Neural-network predictions (not first-principles results).

Calculations on C6H6N4S2 (space group P21/c) with ML-r²SCAN+rVV10 yield an average phonon wavenumber of 1027 cm^-1.
With ML-r2SCAN, we obtain for Zr4In3Te12W3 (space group No. 20) an average phonon wavenumber of 121 cm^-1.
With ML-r2SCAN, we obtain for Ca2Zn3Pd3Pt (space group P2/c) an average phonon wavenumber of 132 cm^-1.
Calculations on NiRhCrO4 (space group No. 91) with ML-r²SCAN+U yield an average phonon wavenumber of 390 cm^-1.
Calculations on boron monosulfide (space group No. 166) with ML-r²SCAN+rVV10 yield an average phonon wavenumber of 499 cm^-1.
Calculations on Ca5SnTe6 (space group C2/m) with ML-r²SCAN+rVV10 yield an average phonon wavenumber of 117 cm^-1.
With ML-r²SCAN+U, we obtain for La3YGa2Co2O12 (space group No. 4) an average phonon wavenumber of 336 cm^-1.
Calculations on Rb3Sc2Br9 (space group No. 62) with ML-r²SCAN+rVV10 yield an average phonon wavenumber of 106 cm^-1.
Calculations on TlCu2GeTe4 (space group No. 121) with ML-r²SCAN+rVV10 yield an average phonon wavenumber of 110 cm^-1.
With ML-r2SCAN, we obtain for Ca2GeSe4 (space group No. 143) an average phonon wavenumber of 147 cm^-1.
With ML-r²SCAN+rVV10, we obtain for Pb5Se7 (space group No. 12) an average phonon wavenumber of 94 cm^-1.
With ML-r²SCAN+rVV10, we obtain for GeCuSe3 (space group P-31m) an average phonon wavenumber of 149 cm^-1.
Calculations on Rb3Rh2Cl9 (space group No. 194) with ML-r²SCAN+rVV10 yield an average phonon wavenumber of 162 cm^-1.
Calculations on Ca2Mn3In2Ga3O13 (space group No. 4) with ML-r²SCAN+U yield an average phonon wavenumber of 336 cm^-1.
With ML-r²SCAN+rVV10, we obtain for Rh2P3 (space group Fmmm) an average phonon wavenumber of 265 cm^-1.
With ML-r2SCAN, we obtain for VIr (space group Pm-3m) an average phonon wavenumber of 162 cm^-1.
Calculations on ordered InSe0.75S0.25 (space group No. 186) with ML-r²SCAN+rVV10 yield an average phonon wavenumber of 141 cm^-1.
With ML-r²SCAN+U, we obtain for Ba2Co3Ni2RuO14 (space group R3m) an average phonon wavenumber of 379 cm^-1.
With ML-r2SCAN, we obtain for Tl4W4O13 (space group P2/c) an average phonon wavenumber of 319 cm^-1.
With ML-r2SCAN, we obtain for GdGaSi2O7 (space group P21/c) an average phonon wavenumber of 467 cm^-1.
Calculations on BaSc2Be7Zn21Se32 (space group No. 2) with ML-r²SCAN+rVV10 yield an average phonon wavenumber of 185 cm^-1.
With ML-r²SCAN+rVV10, we obtain for ordered SnTe0.5Se0.5 (space group No. 160) an average phonon wavenumber of 92 cm^-1.
With ML-r2SCAN, we obtain for Ba3Gd4Se9 (space group No. 146) an average phonon wavenumber of 107 cm^-1.
Calculations on NaH6C2Se2N11O2 (space group No. 15) with ML-r²SCAN+rVV10 yield an average phonon wavenumber of 852 cm^-1.